Rough figures, taken from calculations and perturbed at random.

For a system consisting of the Co(10-10)/monolayer MoSSe (Se side down) contact, the approximate r2SCAN+rVV10 ideal work of separation (unrelaxed) is about 1.25 J/m^2.
Note on the Ru (10-13) GB + C interstitial (site #1): segregation energy normalised per defect with approximate r2SCAN (VASP, on a learned potential's structure, coarse mesh) is about -1.60 eV.
If approximate r2SCAN+rVV10 with HSE06 band edges is used for InGaSb₂(100) (P-4m2) [zincblende (110)] deposited on BaTiO₃(11-20) (R3m), the resulting conduction band offset of InGaSb₂ with respect to BaTiO₃ is -0.63 eV.
Within approximate DFT-r2SCAN, the E(impurity at interface) − E(impurity in bulk Si) for interstitial Cl at the Si₀.₅Ge₀.₅/Si(001) interface (0.84 × 10¹⁴ atoms per square centimeter) (remark: the alloy is an ordered stand-in) comes to -0.05 eV.
System: Ca on Ga's site next to Sn on Ga's site in beta-Ga2O3 (C2/m); functional: approximate DFT-r2SCAN; (+1/0) CTL above the VBM: about 0.48 eV.
Turning to the 2D heterostructure SnS/BiClTe, the approximate r2SCAN+rVV10 with HSE06 band edges conduction band offset of SnS with respect to BiClTe amounts to about 1.26 eV.
Here the ideal work of separation (unrelaxed) for monolayer WSe2 on Ir(110) is given by approximate r2SCAN+rVV10 as 1.13 J/m^2.
Approximate DFT-HSE06 | substitutional Sn on the Al or Ga site at the AlAs/GaAs(001) heterointerface (1.56 × 10¹⁴ atoms per square centimeter) | segregation energy E_seg from the GaAs interior | about -0.01 eV
The short answer is that the approximate r2SCAN+rVV10 work of separation W_sep for a film of SiO₂(001) (P4₁2₁2) on Ca₂V₂O₇(100) (P-1) is 2.2 J/m^2.
The short answer is that the approximate HSE06 (VASP, unrelaxed) change in electron Schottky barrier height for P_Si in the film at the a-Ti₀.₅₀Si₀.₅₀/Si interface (wide sample 6, site 24, coordination: 7 Ti, 2 Si) is about 0.1 eV.
The short answer is that the approximate DFT-HSE06 binding energy E_b (> 0 is attractive) for neutral defects for an Al atom occupying a Ga lattice site paired with an As atom occupying a N lattice site in gallium(III) nitride (GaN) is about -0.72 eV.
Within approximate DFT-r2SCAN, the segregation energy E_seg from the In₀.₅Ga₀.₅As interior for substitutional Sc on the Ga or In site at the In₀.₅Ga₀.₅As/InP(001) heterointerface (0.72 × 10¹⁴ atoms per square centimeter) comes to about -0.05 eV.
